Ba0.23Pb0.77F2 — ML-estimated thermal conductivity κ: 0.00383 W/(cm K)

> what's the room-temperature ML-estimated total thermal conductivity of CaBiPbS3F?
0.79 W/(m K)

Parameter used for Ce8Sb2Te15 — ML-estimated thermal conductivity κ: 0.0043 W/(cm K)

If I recall correctly, P21/c CaAs3NO9 has an ML-estimated thermal conductivity of 1.78 W m⁻¹ K⁻¹.

Recall: the ML-estimated thermal conductivity of CuBiO2 is 1.07 W m⁻¹ K⁻¹.

The ML-estimated thermal conductivity of CoV0.05Nb3.95Se8, for what it's worth, is 2.7 W m⁻¹ K⁻¹.

Meanwhile, the ML-estimated room-temperature thermal conductivity of CeSiI7 is 0.415 W/(m K).

The ML-estimated total thermal conductivity of Ca1.008Mg0.984Fe0.0025Zn0.0025Mn0.003C2O6, for what it's worth, is 0.055 W/(cm K).

Among its properties, CoLiS2 has an ML-estimated thermal conductivity of 15 W/(m K).

Input parameters for Li3ZnTeRhS3: ML-estimated coefficient of thermal conductivity = 2.26 W/(m K)

Eu5Sb3Se6I7 possesses an ML-estimated room-temperature thermal conductivity of 0.53 W m⁻¹ K⁻¹.